Estimated by a model fitted to DFT

## SiC (space group P63mc), -1 state of Nb_Si + V_Si complex, 4H
ML-r2SCAN results
hopping barrier for long-range diffusion: 4.26 eV